| crystal | symmetry | theory | K/G |
|---|---|---|---|
| Ba2CaCo2CdO6 | P4/mmm | ML-r2SCAN | 2.4 |
| tetragonal HoRhPb | No. 132 | ML-r2SCAN | 3.0 |
| Hf3Mn2B2N2O6 | C2/c | ML-r2SCAN | 2.2 |
| rhombohedral MgIr3Ga7 | No. 167 | ML-r2SCAN | 2.6 |
| tetragonal Mn6AlSnC2 | No. 123 | ML-r2SCAN | 1.5 |
| Hf2S3 | C2/c | ML-r2SCAN | 1.7 |
| hexagonal SrAg3Au2 | No. 191 | ML-r2SCAN | 3.0 |
| Cu5Ge3 | Cmmm | ML-r2SCAN | 4.5 |
| monoclinic Pt2Cu3Zn4 | No. 12 | ML-r2SCAN | 3.2 |
| orthorhombic MgTiAl | No. 74 | ML-r2SCAN | 1.4 |
| orthorhombic ScSnSbO6 | No. 65 | ML-r2SCAN | 2.0 |
| AlIr4 | I4/m | ML-r2SCAN | 2.0 |